Surrogate-model predictions for real and hypothetical materials:

When Ca2AsF (space group Pmmn) is calculated with ML-r²SCAN, the energy offset of the second conduction band from the first is 0.11 eV.
When triclinic C18H15N5O (space group P-1) is calculated with ML-r2SCAN+rVV10, the energy offset of the second conduction band from the first is 0.07 eV.
When monoclinic C14H15N3OS (space group P2_1) is calculated with ML-r2SCAN+rVV10, the energy offset of the second conduction band from the first is 0.00 eV.
We ran ML-r2SCAN+rVV10 on KCeMgS3 (space group Cmcm) and found that its energy offset of the second conduction band from the first is 0.01 eV.
We ran ML-r2SCAN+rVV10 on triclinic Ag4ZnBe2Li2Cl12 (space group P-1) and found that its energy offset of the second conduction band from the first is 1.19 eV.
When triclinic B21H16O (space group P-1) is calculated with ML-r2SCAN+rVV10, the energy offset of the second conduction band from the first is 0.07 eV.
We ran ML-r2SCAN+rVV10 on RbNaBeSeS (space group C2) and found that its energy offset of the second conduction band from the first is 0.95 eV.
When triclinic C18H24I2 (space group P-1) is calculated with ML-r2SCAN+rVV10, the energy offset of the second conduction band from the first is 0.28 eV.
When K3NbO4 (space group P-1) is calculated with ML-r²SCAN, the energy offset of the second conduction band from the first is 0.86 eV.
When tetragonal AlTlS2 (space group P4) is calculated with ML-r2SCAN+rVV10, the energy offset of the second conduction band from the first is 0.61 eV.
We ran ML-r²SCAN on orthorhombic PbSe3O10 (space group Pbcn) and found that its energy offset of the second conduction band from the first is 0.08 eV.
We ran ML-r2SCAN+rVV10 on orthorhombic CH3BH3 (space group Cmc2_1) and found that its energy offset of the second conduction band from the first is 0.20 eV.
We ran ML-r2SCAN+rVV10 on trigonal Pb2Cs3Br3F4 (space group P3_2) and found that its energy offset of the second conduction band from the first is 0.31 eV.
When orthorhombic sodium cyanide (space group Pmmn) is calculated with ML-r²SCAN, the energy offset of the second conduction band from the first is 0.49 eV.
When trigonal ZrLiKF6 (space group P-31c) is calculated with ML-r²SCAN, the energy offset of the second conduction band from the first is 0.00 eV.
When monoclinic C6H6SrBr2N4 (space group P2_1/c) is calculated with ML-r2SCAN+rVV10, the energy offset of the second conduction band from the first is 0.00 eV.